Estimates, from a fitted model

# ML-estimated band gap E_g [eV]; ML-estimated electronic dielectric constant
SbNO4: 3.7 3.33
SrGe0.97Ti0.03O3: 3.9 3.67
ErNi0.864Co0.096Sb: 0.19 15.6
C0.6Ge0.4: 2.8 6.9
PO2: 6.6 2.61
NaGaS0.8Se1.2O6 (space group Pnma): 5.3 2.97
ZnTl2NbTe4: 1.0 11.2
Rb3K0.08Na0.92Mo2O8: 4.7 2.78
K4S3Se: 2.1 3.13
Ca2P2Te2O11: 4.6 3.25
KAuS2: 1.7 5.9
SnH5CI2.77Br0.23N2: 1.6 4.05
K2Co3Se4: 1.0 6.0
K2CdSiS4: 3.5 4.06
LaCr0.95In0.05S3: 1.1 9.8
monoclinic TcHS3 (space group P2_1/c, #14): 1.3 8.0
NaYTe3.8Pr0.2O10: 3.9 3.92
Sn1.09Ti0.91O4: 3.5 4.86
CsEuAsSe4: 1.3 6.8
Cu3Mn2In3S8: 1.9 6.5
Gd2.96Eu0.04BiS3O3: 1.7 7.3
Mo2SiS2: 0.8 13.7
RbLaSe1.2S1.8: 2.3 5.1
TbCd3P3: 1.0 11.9